Estimates, from a fitted model

For each compound: ML-estimated bulk modulus [GPa]; ML-estimated volume per atom [Å³/atom]
BaNiSiO4 | 91 13.78
Fe2.41Ni0.59Ge | 146 12.12
SAg5 | 83 17.93
B0.09C0.91N0.67 | 18.7 14.60
Tl2Pt2O7 | 201 12.12
Ta3Ga | 213 17.20
Re0.4W0.6B2 | 350 9.01
AsNa2Al3 | 37.4 21.9
CoBSeO | 47.3 14.61
RbBr3 | 8.1 35.4
CdZrO3 | 159 12.91
In2B3 | 105 13.16
Li2VMgO5 | 74 10.77
Ni0.07Pd0.93 | 194 14.58
GdZnTe3 | 40.3 30.0
BNi1.84C0.16 | 222 8.97